According to ML-r2SCAN meta-GGA, a crystalline MoNi gate electrode on a-HfO$_{2}$, with 2 interfacial O atoms per nm² (remark: a learned potential made the glass; this method failed a lab check) has an effective work function of 4.4 eV.